ML estimates for materials that may not exist (not calculations)

compound	space group	case	theory	remark	result
amorphous Ge72Ni19Al9	-	-	ML-r²SCAN	a learned potential made the glass	formation energy per atom (E_form) 0.1 eV per atom
SrSn2S3	#218	-	ML-r²SCAN+rVV10	-	CBM effective mass 0.6 m0
Ru2Pd3Sb5	#2	(100)-oriented surface	ML-r²SCAN+rVV10	-	electron work function 4.8 eV
Pnma Ca2SiO4(010) on Fm-3m TaN(100)	-	-	ML-r²SCAN+rVV10	this method failed a lab check	work per unit area to separate the interface into two free surfaces 1.3 J/m2
CoAl (110)/B-terminated ScB2 (0001) interface	-	-	ML-r²SCAN+rVV10	this method failed a lab check	reversible work per unit area to separate the interface into two free surfaces 4.9 J/m2
Ca2LaCoGe2Pd2	#156	-	ML-r²SCAN	-	resistivity ρ at 300 K 41 micro-ohm cm
C16H20F2FeCoN6O2	P-1	-	ML-r²SCAN+rVV10	-	modulus of rigidity 7 GPa
Ca3Pt2Cu	#62	(001)-oriented surface	ML-r²SCAN	-	electron work function 3.1 eV
amorphous Te41Zn37Hf19As3 oxide	-	-	ML-r²SCAN+rVV10	a learned potential made the glass	mass per unit volume 6.2 g/cm3
amorphous Ni84Si16	-	-	ML-r²SCAN	a learned potential made the glass	mass per unit volume 8.3 g/cm3
Ba2Ra10Ca5Y3Pd20	Pmm2	-	ML-r²SCAN	-	formation energy from the elements -0.6 eV per atom
a-Si0.7Ga0.3O1.13N0.48 deposited on Si3Ge	-	-	ML-r²SCAN with hybrid band edges	a learned potential made the glass; this method failed a lab check	CBO (insulator minus the semiconductor) 1.8 eV